A fitted model's guesses for possibly hypothetical materials (not first-principles results):

When Bi2GeTe4(0001)/Si(100), fit 2 is calculated with ML-r²SCAN+rVV10 with HSE06 band edges, the valence offset (film less substrate) is 0.03 eV. When CuPdSe2 [Pmna, orthorhombic] is calculated with ML-r2SCAN, the shear modulus is 16.3 GPa. We ran ML-r²SCAN+rVV10 on C5H7N3O2S [P21/c] and found that its electron effective mass is 5.7 m_e. We ran ML-r2SCAN on the (10-1) surface of SrWMoO7 [P21/c] and found that its ionization potential is 7.89 eV.